Machine-learning estimates

formula, symmetry, method, predicted minimum vertical band gap in the presence of SOC [eV]
Li2PtSe2, Cmc21, ML-r2SCAN meta-GGA, 1.54
CsTlTeSe4, Cm, ML-r2SCAN+rVV10, 1.09
Sr3In10Hg2Se17S2, Cm, ML-HSE06 hybrid DFT, 1.91
Sn4(C2O4)(VO4)2, P21/c, ML-HSE06 hybrid DFT, 2.79